Surrogate-model predictions for known or invented materials.

Task: estimate the ML-DFT-r2SCAN result for the (001) surface of Y2Co2Zn3 (space group C2/m).
Answer: adsorption energy of N by r2SCAN -1.3 eV

Q: What does an ML model of a dielectric-dependent hybrid+SOC give for BiSc0.75In0.25O3/SrSnO3 on SrZrO3(001) (remark: this method failed a lab check)?
A: The electron barrier from the first layer into the second is -0.7 eV.

Task: estimate the ML-r2SCAN0 result for LiSrPuO5 (space group No. 15).
Answer: predicted band gap 4.2 eV

Task: estimate the ML-DFT-r2SCAN result for Zr3GeO8 (space group No. 121).
Answer: static permittivity 23

Task: estimate the ML-r2SCAN with HSE06 band edges result for interstitial H in Cd2HfO4 (space group C2/m) (in the growth that favours it most) (remark: further charges may be stable).
Answer: formation energy with Fermi level in mid gap -0.3 eV

Task: estimate the ML-DFT-r2SCAN result for PtPd (space group No. 123).
Answer: mean linear thermal expansion at 300 K 11 ppm/K

Task: estimate the ML-DFT-HSE06 result for Li4CeO4 (space group No. 11).
Answer: predicted band gap 4.1 eV

Q: What does ML-DFT-r2SCAN give for the (112) facet of GdRuGe (space group No. 62)?
A: The work function is 3.7 eV.

Task: estimate the ML-r2SCAN+D3 result for non-crystalline germanium-antimony-sulfur (40 at.% Ge, 18 at.% Sb and 42 at.% S) (remark: a learned potential made the glass).
Answer: formation energy -0.1 eV/atom

Q: What does ML-DFT-r2SCAN give for Sr5Sn18Ga13 (space group No. 157)?
A: The energy of formation is -0.2 eV/atom.

Q: What does ML-r2SCAN+rVV10 with HSE06 band edges give for Sb (0001)/MgAl2O4 (001)?
A: The electron barrier is 3.8 eV.

Task: estimate the ML-r2SCAN+rVV10 result for the (0001) facet of LaCuZrN2 (space group No. 156).
Answer: ionization energy 4.1 eV

Q: What does ML-DFT-r2SCAN give for Li8Fe8AsO8N7 (space group P1)?
A: The electronic permittivity by r2SCAN is 7.0.

Q: What does ML-r2SCAN+rVV10 give for amorphous Ge59Zr21Hf20 oxide (remark: a learned potential made the glass)?
A: The density is 5.3 g/cm³.

Q: What does ML-DFT-r2SCAN give for ZrO2 covered by largely disordered Ni3Zr (remark: a learned potential made the glass)?
A: The unrelaxed work of separation is 3.7 J/m².

Q: What does ML-DFT-PBEsol give for KCuCoSe2 (space group No. 119)?
A: The predicted band gap is 0.0 eV.

Q: What does ML-DFT-r2SCAN give for Cs3K7BaSb4 (space group R3m)?
A: The predicted band gap is 1.2 eV.

Task: estimate the ML-DFT-r2SCAN result for S2BiGe (space group Pbca).
Answer: predicted band gap 0.8 eV

Q: What does ML-r2SCAN+rVV10 give for the cubic CoSi (110)/tetragonal La2BiO2 (101) interface, coincidence cell 2 (remark: this method failed a lab check)?
A: The work of separation is 1.3 J/m².

Task: estimate the ML-DFT-r2SCAN result for InScTeO6 (space group No. 163).
Answer: predicted band gap 3.0 eV

Task: estimate the ML-DFT-r2SCAN result for Lu16HfZr15O56 (space group No. 8).
Answer: predicted band gap 4.6 eV

Q: What does ML-r2SCAN+rVV10 with HSE06 band edges give for ML WS2 in contact with CoSi2 (110) (remark: this method failed a lab check)?
A: The electron barrier is 0.8 eV.

Q: What does ML-DFT-r2SCAN give for ScTaO4 (space group P21/c)?
A: The hole mass is 2.2 m_e.

Q: What does ML-r2SCAN+rVV10 give for non-crystalline Sn28.2La6.4Zr5.6O24.5N35.2 (remark: a learned potential made the glass)?
A: The Young's modulus is 106 GPa.

Task: estimate the ML model of a dielectric-dependent hybrid+SOC result for LaSc0.75Y0.25O3/BaZr0.25Sn0.75O3 grown on KNb0.75Sb0.25O3(001) (remark: this method failed a lab check).
Answer: hole barrier from the first layer into the second 0.6 eV

Q: What does ML-DFT-r2SCAN give for amorphous Si78Zr10P7Mg5 oxide (remark: a learned potential made the glass)?
A: The static dielectric constant is 4.8.

Task: estimate the ML-RPBE result for the (100) surface of InS (space group Fm-3m).
Answer: adsorption energy of N by RPBE 1.9 eV

Q: What does ML-r2SCAN+rVV10 give for the (01-12) facet of BaGe3Se4 (space group No. 166)?
A: The ionization energy is 4.3 eV.

Task: estimate the ML-DFT-r2SCAN result for the (101) facet of Sc2SiTe5 (space group No. 58).
Answer: ionization energy 5.1 eV

Q: What does ML-HSE06+SOC give for In0.625Ga0.375As0.4375P0.5625/Al0.875Ga0.125As0.25P0.75 grown on GaAs(001) (remark: this method failed a lab check)?
A: The hole barrier from the first layer into the second is 0.6 eV.

Q: What does ML-DFT-r2SCAN give for non-crystalline Si25.4Ca11.4Al5.5O32.3N25.4 (remark: a learned potential made the glass)?
A: The static dielectric constant is 9.

Task: estimate the ML-DFT-r2SCAN result for a neutral Pb vacancy in BaRh2Pb2 (space group P21/c) (Pb-rich).
Answer: defect formation energy 2.2 eV